Estimated by a model fitted to DFT

According to surrogate r2SCAN+rVV10, GeO$_{2}$(100) (rutile structure) covered by Pd(001) (remark: this method failed a lab check: a work of adhesion's change between two substrates) has an interfacial work of separation of 0.79 J m-2.